{"formula": "Mg (0001)/1L Bi2Te3 junction", "xc": "ML-r2SCAN+rVV10 with HSE06 band edges", "remark": "this method failed a lab check", "n-type Schottky barrier height [eV]": -0.89}